Values estimated by a neural network (not simulated directly).

Task: estimate the ML-r2SCAN+rVV10 result for Fm-3m Ag(100) on P4/mmm NbRu(101) (remark: this method failed a lab check).
Answer: work of separation 2.79 J/m²

Task: estimate the ML-r2SCAN+rVV10 result for NbSi2 (0001) (P6_222)/BaSiO3 (001) (P2_12_12_1) (remark: this method failed a lab check).
Answer: work of separation 0.89 J/m²

Q: What does ML-r2SCAN+rVV10 give for HoN (100) (Fm-3m)/SrY2O4 (001) (Pnma) (remark: this method failed a lab check)?
A: The work of separation is 1.22 J/m².

Task: estimate the ML-r2SCAN+rVV10 result for P63/mmc Os(10-10) on I-42d CuGaTe2(110) (remark: this method failed a lab check).
Answer: work of separation 2.56 J/m²

Task: estimate the ML-r2SCAN+rVV10 result for SiTe2 (0001) (P-3m1)/Pt2Ge (10-10) (P-62m) (remark: this method failed a lab check).
Answer: work of separation 1.40 J/m²

Q: What does ML-r2SCAN+rVV10 give for Pm-3m LaCd(110) on Pnnm PtGe2(110) (remark: this method failed a lab check)?
A: The work of separation is 2.24 J/m².

Q: What does ML-r2SCAN+rVV10 give for CdSe (10-10) (P6_3mc)/RbI (100) (Fm-3m) (remark: this method failed a lab check)?
A: The work of separation is 0.27 J/m².

Q: What does ML-r2SCAN+rVV10 give for Nb (110) (Im-3m)/Ta2O5 (110) (C2/c) (remark: this method failed a lab check)?
A: The work of separation is 2.05 J/m².